# Approximate values from a learned model for materials that may not exist (not simulated directly)

1. RbSr(CO<sub>3</sub>)F (space group P-62m): ML-r²SCAN magnitude of the hydrostatic piezoelectric strain constant 0.04 pC/N
2. LiRhZn<sub>2</sub> (space group Fm-3m): ML-r²SCAN total magnetic moment per atom 0.000 μB per atom
3. Sr<sub>4</sub>ZnCoSi<sub>4</sub>O<sub>14</sub> (space group P-4): ML-r2SCAN+U shifted to the HSE06 gap long-wavelength refractive index 1.67
4. TiCo4Al5 (space group P4/mmm): ML-r²SCAN largest principal value of ω<sub>p</sub> 3.39 eV